{"compound": "NaSbO3/CaHf0.25Ti0.75O3 on KTa0.25Nb0.75O3(001)", "method": "an ML model of a dielectric-dependent hybrid with spin–orbit coupling", "remark": "this method failed a lab check", "valence band discontinuity ΔEv (positive if higher in the first layer) [eV]": -0.6}
{"compound": "PbHfO₃/BaSnO₃ heterostructure, coherently strained to (001)-oriented KTa₀.₅Nb₀.₅O₃", "method": "an ML model of a dielectric-dependent hybrid with spin–orbit coupling", "remark": "this method failed a lab check", "valence band discontinuity ΔEv (positive if higher in the first layer) [eV]": 1.4}
{"compound": "BaₓPb₁₋ₓSnO₃ (x = 0.5)/BaₓPb₁₋ₓZrO₃ (x = 0.5) heterostructure, coherently strained to (001)-oriented BaSn₀.₅Ti₀.₅O₃", "method": "an ML model of a dielectric-dependent hybrid with spin–orbit coupling", "remark": "this method failed a lab check", "valence band discontinuity ΔEv (positive if higher in the first layer) [eV]": -0.7}
{"compound": "BaHfₓGe₁₋ₓO₃ (x = 0.5)/SrₓCa₁₋ₓHfO₃ (x = 0.5) heterostructure, coherently strained to (001)-oriented Ba₀.₅Pb₀.₅Sn₀.₅Ti₀.₅O₃", "method": "an ML model of a dielectric-dependent hybrid with spin–orbit coupling", "remark": "this method failed a lab check", "valence band discontinuity ΔEv (positive if higher in the first layer) [eV]": 0.2}
{"compound": "PbSn0.25Ti0.75O3/K0.5Ag0.5Nb0.75Sb0.25O3 on GdScO3(001)", "method": "an ML model of a dielectric-dependent hybrid with spin–orbit coupling", "remark": "this method failed a lab check", "valence band discontinuity ΔEv (positive if higher in the first layer) [eV]": 0.8}
{"compound": "β-Al₀.₂₅In₀.₂₅Ga₁.₅O₃/β-(AlₓGa₁₋ₓ)₂O₃ (x = 0.25) heterostructure, coherently strained to (010)-oriented β-Al₀.₅In₀.₂₅Ga₁.₂₅O₃", "method": "an ML model of a dielectric-dependent hybrid with spin–orbit coupling", "remark": "this method failed a lab check", "valence band discontinuity ΔEv (positive if higher in the first layer) [eV]": -0.1}
{"compound": "BaZrO₃/BaHfₓTi₁₋ₓO₃ (x = 0.25) heterostructure, coherently strained to (001)-oriented PbTiO₃", "method": "an ML model of a dielectric-dependent hybrid with spin–orbit coupling", "remark": "this method failed a lab check", "valence band discontinuity ΔEv (positive if higher in the first layer) [eV]": -0.3}
{"compound": "PbSnO3/BaSn0.25Ti0.75O3 on NdScO3(001)", "method": "an ML model of a dielectric-dependent hybrid with spin–orbit coupling", "remark": "this method failed a lab check", "valence band discontinuity ΔEv (positive if higher in the first layer) [eV]": 0.6}
{"compound": "La0.5Y0.5Sc0.75Lu0.25O3/K0.5Ag0.5TaO3 on PbZrO3(001)", "method": "an ML model of a dielectric-dependent hybrid with spin–orbit coupling", "remark": "this method failed a lab check", "valence band discontinuity ΔEv (positive if higher in the first layer) [eV]": -0.1}
{"compound": "La₀.₅Bi₀.₅Ga₀.₇₅In₀.₂₅O₃/K₀.₅Ag₀.₅Nb₀.₇₅Sb₀.₂₅O₃ heterostructure, coherently strained to (001)-oriented LaGaO₃", "method": "an ML model of a dielectric-dependent hybrid with spin–orbit coupling", "remark": "this method failed a lab check", "valence band discontinuity ΔEv (positive if higher in the first layer) [eV]": 0.5}
{"compound": "AgSbO₃/LaₓBi₁₋ₓInO₃ (x = 0.5) heterostructure, coherently strained to (001)-oriented Ca₀.₅Pb₀.₅Sn₀.₅Ti₀.₅O₃", "method": "an ML model of a dielectric-dependent hybrid with spin–orbit coupling", "remark": "this method failed a lab check", "valence band discontinuity ΔEv (positive if higher in the first layer) [eV]": -0.3}
{"compound": "β-Al0.25In0.25Ga1.5O3/β-Al1.5In0.25Ga0.25O3 on β-Al1.25Ga0.75O3(001)", "method": "an ML model of a dielectric-dependent hybrid with spin–orbit coupling", "remark": "this method failed a lab check", "valence band discontinuity ΔEv (positive if higher in the first layer) [eV]": 0.3}